Values estimated by a neural network for materials that may not exist.

compound; symmetry; theory; remark; highest phonon wavenumber at q = 0 (without LO–TO splitting) [1/cm]
LiHgAsS4; I-4; ML-r²SCAN+rVV10; without LO-TO splitting; 434
AuGe2AsSe6; C2/c; ML-r²SCAN+rVV10; without LO-TO splitting; 303